VMnCo4Ge2 [R-3m] by ML-r2SCAN -> mean linear CTE at room temperature 10 10⁻⁶/K
hexagonal Zr2Nb6Fe11 [No. 187] by ML-r2SCAN -> mean linear CTE at room temperature 7 10⁻⁶/K
orthorhombic SrCeS3 [No. 62] by ML-r2SCAN -> mean linear CTE at room temperature 13 10⁻⁶/K
monoclinic LaCr2In3B6O18 [No. 4] by ML-r2SCAN, quasi-harmonic to first order -> mean linear thermal expansion coefficient at room temperature from r2SCAN 5 10⁻⁶/K
tetragonal Ta3WSe2 [No. 99] by ML-r2SCAN -> mean linear CTE at room temperature 10 10⁻⁶/K
HgGeF3 [P-1] by ML-r2SCAN, quasi-harmonic to first order -> mean linear thermal expansion coefficient at room temperature from r2SCAN 26 10⁻⁶/K
Zn3Al [Pm-3m] by ML-r2SCAN -> mean linear CTE at room temperature 25 10⁻⁶/K
hexagonal FeN [No. 186] by ML-r2SCAN, quasi-harmonic to first order -> mean linear thermal expansion coefficient at room temperature from r2SCAN 3 10⁻⁶/K
triclinic KNaSi2O5 [No. 2] by ML-r2SCAN -> mean linear CTE at room temperature 18 10⁻⁶/K
SrGe [Cmcm] by ML-r2SCAN+rVV10, quasi-harmonic to first order -> mean linear thermal expansion coefficient at room temperature from r2SCAN 15 10⁻⁶/K
SrCo2Si2 [I4/mmm] by ML-r2SCAN, quasi-harmonic to first order -> mean linear thermal expansion coefficient at room temperature from r2SCAN 10 10⁻⁶/K
orthorhombic TcPt2 [No. 71] by ML-r2SCAN, quasi-harmonic to first order -> mean linear thermal expansion coefficient at room temperature from r2SCAN 8 10⁻⁶/K
triclinic RbCd2AlS4 [No. 2] by ML-r2SCAN -> mean linear CTE at room temperature 15 10⁻⁶/K
tetragonal Hf3SnO8 [No. 121] by ML-r2SCAN, quasi-harmonic to first order -> mean linear thermal expansion coefficient at room temperature from r2SCAN 11 10⁻⁶/K
cubic ScNb3C4 [No. 221] by ML-r2SCAN, quasi-harmonic to first order -> mean linear thermal expansion coefficient at room temperature from r2SCAN 6 10⁻⁶/K
NiSn2Te3 [P21212] by ML-r2SCAN+rVV10, quasi-harmonic to first order -> mean linear thermal expansion coefficient at room temperature from r2SCAN 15 10⁻⁶/K